Surrogate-model predictions

surrogate HSE06 predicts that the complex formed by Hf incorporated on the Ga sublattice and interstitial Ga (Hf_Ga–Ga_i) in GaN has a pairing energy (> 0 is attractive) for Hf_Ga⁺ + Ga_i⁺ + 2 e⁻ → (Hf_Ga-Ga_i)⁰ of 0.65 eV. ML-HSE06 predicts that Ag on Mo's site next to Ti on Mo's site in 2H-MoS2 (P63/mmc) has a pairing energy (> 0 is attractive) for n-type limit, EF = Ec of -1.05 eV. ML-HSE06 gives the complex formed by As incorporated on the Te sublattice and K incorporated on the Cd sublattice (As_Te–K_Cd) in CdTe a pairing energy (> 0 is attractive) for As_Te⁻ + K_Cd⁻ → (As_Te-K_Cd)²⁻ of -0.16 eV. ML-HSE06 gives the complex formed by Zr incorporated on the La sublattice and the Al vacancy (Zr_La–V_Al) in rhombohedral LaAlO3 a pairing energy (> 0 is attractive) for Zr_La⁺ + V_Al⁰ → (Zr_La-V_Al)⁺ of 0.55 eV. ML-HSE06 predicts that the complex formed by As incorporated on the O sublattice and a Cr interstitial (As_O–Cr_i) in monoclinic HfO2 has a pairing energy (> 0 is attractive) for As_O⁻ + Cr_i²⁻ → (As_O-Cr_i)³⁻ of 0.23 eV. ML-estimated HSE06 predicts that Li on Ge's site next to W on Ge's site in alpha-quartz GeO2 (P3121) has a pairing energy (> 0 is attractive) for Fermi level at the host's own trapped hole's level of -0.16 eV. ML-predicted HSE06 gives B on Zn's site next to F on O's site in InGaZnO4 (P2/m) (an ordered alloy) a pairing energy (> 0 is attractive) for neutral defects of 0.02 eV. estimated HSE06 predicts that Ga on C's site next to Si on C's site in 4H-SiC (P63mc) has a pairing energy (> 0 is attractive) for neutral defects of 0.36 eV. ML-HSE06 predicts that P on La's site next to Zr on La's site in hexagonal La2O3 (P-3m1) has a pairing energy (> 0 is attractive) for P_La³⁻ + Zr_La⁺ → (P_La-Zr_La)²⁻ of 0.76 eV. ML-predicted HSE06 gives the complex formed by Cl incorporated on the O sublattice and Zn incorporated on the Mg sublattice (Cl_O–Zn_Mg) in MgO a pairing energy (> 0 is attractive) for Cl_O⁺ + Zn_Mg⁻ → (Cl_O-Zn_Mg)⁰ of 1.19 eV. estimated HSE06 predicts that the complex formed by Mn incorporated on the Zr sublattice and P incorporated on the Si sublattice (Mn_Zr–P_Si) in ZrSiO4 (I41/amd, #141) has a pairing energy (> 0 is attractive) for neutral defects of 3.88 eV. ML-estimated HSE06 predicts that a Ga-vacancy complex (Ga_C–V_C) in C (Fd-3m, #227) has a pairing energy (> 0 is attractive) for p-type limit, EF = Ev of 7.11 eV. surrogate HSE06 gives the complex formed by Ga incorporated on the Si sublattice and Ge incorporated on the Si sublattice (Ga_Si–Ge_Si) in HfSiO4 (I41/amd, #141) a pairing energy (> 0 is attractive) for Ga_Si⁺ + Ge_Si⁰ → (Ga_Si-Ge_Si)⁺ of 0.12 eV. surrogate HSE06 predicts that the complex formed by Cu incorporated on the Zn sublattice and Y incorporated on the Zn sublattice (Cu_Zn–Y_Zn) in ZnO has a pairing energy (> 0 is attractive) for neutral defects of 0.41 eV. ML-estimated HSE06 gives In on W's site next to Nb on W's site in 2H-WS2 (P63/mmc) a pairing energy (> 0 is attractive) for neutral defects of -0.23 eV. ML-estimated HSE06 gives the complex formed by N incorporated on the O sublattice and S incorporated on the O sublattice (N_O–S_O) in C-type Y2O3 a pairing energy (> 0 is attractive) for EF = Ev + Eg/2 of 0.12 eV.